Values estimated by a neural network for materials that may not exist (not calculations)

crystal, symmetry, theory, plasma frequency [eV]
SrNiSi2, Cmcm, ML-r2SCAN meta-GGA, 4.63